ML-DFT (r2SCAN) predicts that a dilute Al solute in Sn [I41/amd] has a heat of solution from its element of 0.38 eV.
ML-DFT (r2SCAN) predicts that a dilute Au impurity in Pd has a heat of solution from its element of -0.13 eV.